Compound, Space group, System, Method, Remark, Result
tetragonal CaMoO4(101) contacted by B2 HoRh(110), -, -, ML-r2SCAN+rVV10 with HSE06 band edges, this method failed a lab check; 4f levels left out, Φ_Bn 0.3 eV
"non-crystalline silicon boron oxynitride (B/(Si+B) = 0.19, N/(N+O) = 0.28)", -, -, ML-r2SCAN+rVV10, a learned potential made the glass, mass density ρ_m 2.4 g/cc
WZnFe, Cmcm, -, ML-r2SCAN meta-GGA, -, ħω_p 3.2 eV
GaZr3N5(100), C2/m, -, ML-r2SCAN meta-GGA, -, E_vac − E_VBM 5.0 eV
"crystalline Pd3Zr/amorphous HfO2 gate stack, interfacial oxygen 7 nm⁻²", -, -, ML-r2SCAN meta-GGA, a learned potential made the glass; this method failed a lab check, "Φ_m,eff 4.8 eV"
"Pmn21 Cu2MgSiS4(010) on I-42d CuGaSe2(110), fit 2", -, -, ML-r2SCAN+rVV10 with HSE06 band edges, -, valence band lineup (film measured from the substrate) -0.6 eV
LiSrScS3(301), Pnma, -, ML-r2SCAN meta-GGA, -, E_surf 0.7 J m⁻²
C18H14O2S2, P-1, -, ML-r2SCAN meta-GGA, -, "Tr(κ_L)/3 of the isotopically pure material at 300 K (BTE, r2SCAN functional) 1.8 W/m·K"
BaNi3(P2O7)2, C2/m, -, ML-r2SCAN+U, -, m_e* 31 m0
1L-SnS in contact with NbN(100), -, -, ML-r2SCAN+rVV10, -, rigid work of separation 1.6 J m⁻²
Ti3Sn2W2O16(100), Aea2, -, ML-r2SCAN+rVV10, -, E_surf 1.0 J m⁻²
BaCeV2O8, P-3m1, hydrogen interstitial defect, ML-DD-RSH-CAM, further charges may be stable, (+1/0) charge transition level above the VBM 3.0 eV